According to ML-DFT-r2SCAN, Au3Rh on amorphous HfSiO4 with 7 O/nm² between them (remark: a learned potential made the glass) has an unrelaxed W_sep of 1.58 J/m2.
According to ML-r2SCAN+rVV10, a dilute Pd solute in Bi-II has an enthalpy of dissolution of the solute from its elemental form of 0.21 eV.
According to ML-DFT-r2SCAN, Si and Pt on each other's sites in CaPtSi2 (Cmcm) (charge: 0) has a formation energy of a pair of neighbouring anti-site defects of 1.00 eV.
According to ML-r2SCAN with hybrid band edges, a-Ba0.7Sr0.3O on InGaSb2 (remark: a learned potential made the glass; this method failed a lab check) has a conduction-band offset ΔE_c (insulator relative to the semiconductor) of 1.85 eV.
At the ML model of a dielectric-dependent hybrid + SOC level, SrHfO3/KTaO3 on KNbO3(001) (remark: this method failed a lab check) shows a conduction band offset E_c(second layer) − E_c(first layer) of -2.37 eV.
At the ML-DFT-r2SCAN level, BeSnF4 (P21/m) shows a CBM effective mass of 1.02 m₀.
At the ML-DFT-HSE06 level, EuAc17Sb6Se35Br (Pm) shows a predicted energy gap of 1.08 eV.
According to ML-DFT-r2SCAN, Rh3AgZn3 (C2/m) has an enthalpy of formation of -0.22 eV/atom.
According to ML-r2SCAN+rVV10 with HSE06 band edges, the GaP (110) (F-43m)/PbZrO3 (001) (Pbam) interface has a valence band offset E_v(film) − E_v(substrate) of 1.70 eV.
At the ML-r2SCAN+rVV10 level, the (001) surface of CsDy3O5 (Pnma) shows a surface energy per unit area of 0.75 J/m2.
According to ML-r2SCAN+U, AlBiO6Te (P21/c) has a hole eff. mass of 1.27 m₀.
According to ML-r2SCAN+rVV10 with HSE06 band edges, the Cu2HgGeS4 (001) (I-42m)/BN (100) (F-43m) interface has a valence band offset E_v(film) − E_v(substrate) of 0.49 eV.
At the ML-r2SCAN with HSE06 band edges level, HfSn on top of Si (001) (remark: this method failed a lab check) shows a Schottky barrier height for electrons of 0.29 eV.
According to ML-r2SCAN+rVV10, quasi-harmonic to first order, GeO4Zn2 (Pnma) has a direction-averaged linear expansion coefficient α_L(300 K) computed with the r2SCAN functional of 3.0 ppm/°C.
According to ML-r2SCAN+rVV10, amorphous Sb3Se86Te11 (remark: a learned potential made the glass) has an energy of formation from the elements of 0.09 eV/atom.
According to ML-r2SCAN with HSE06's shift, glassy Ba0.39Hf0.34B0.27O1.48 (remark: a learned potential made the glass; this method failed a lab check) has a predicted Tauc-plot optical bandgap of 5.58 eV.
According to ML-r2SCAN+rVV10, the MgAg (100) (Pm-3m)/Si2N2O (110) (Cmc21) interface (remark: this method failed a lab check) has a work of separation W_sep of 2.03 J/m2.
At the ML-HSE06 + SOC level, GaSb/GaAs1−xSbx (x = 0.875) grown on AlAs0.375Sb0.625(001) (remark: this method failed a lab check) shows a conduction band offset E_c(second layer) − E_c(first layer) of -0.17 eV.
According to ML-DFT-r2SCAN, the (100) facet of Rh7Sr2 (Cmcm) has a surface energy per unit area of 1.54 J/m2.
At the ML-r2SCAN with HSE06 band edges level, interstitial oxygen in O7V2Zn2 (C2/m) (optimal growth conditions for forming the defect) (remark: further charges may be stable) shows a defect formation energy E^f for a mid-gap Fermi level of 2.29 eV.
According to ML-r2SCAN+rVV10, glassy Mg0.71Ge0.23Zr0.06O1.29 (remark: a learned potential made the glass) has a Young's modulus of elasticity of 117 GPa.
According to ML-DFT-r2SCAN, CCaCuFe (P4/nmm) has a plasma frequency of 2.98 eV.
At the ML-r2SCAN+rVV10 level, As7Bi7Ga6Ge6MoN (R3) shows a predicted energy gap of 0.00 eV.
According to ML-DFT-r2SCAN, BiO24Sb15 (C2) (remark: without LO-TO splitting) has a maximum zone-center phonon frequency (no LO-TO splitting) of 754 cm-1.
According to ML-DFT-r2SCAN, Ca3In15Ir5Ti2 (P4/mmm) has an intrinsic resistivity at 300 K of 59 μΩ-cm.
According to ML-r2SCAN+U, CoNb2O6 (Cc) has a G-modulus of 68 GPa.
At the ML-r2SCAN+rVV10 level, Ni2PdS4 (Imma) shows a predicted energy gap of 0.00 eV.
At the ML-DFT-r2SCAN level, Ta2Si on top of GaP (001) shows a γ_int of 1.16 J/m2.
At the ML-r2SCANh level, NpO6PaRb (Imma) shows a static relative permittivity of 16.8.
At the ML-r2SCAN+rVV10 level, the (100) facet of AuPSe3Sn (P-1) shows a surface energy per unit area of 0.23 J/m2.
At the ML-r2SCAN+rVV10 with HSE06 band edges level, antisite zinc on the selenium sublattice in Na2Se4SiZn (P4/nbm) (remark: further charges may be stable) shows a (+/0) defect level above the top of the valence band of 1.47 eV.
At the ML-DFT-HSE06 level, Ba2Fe2PdF12 (Pmn21) shows a predicted energy gap of 3.55 eV.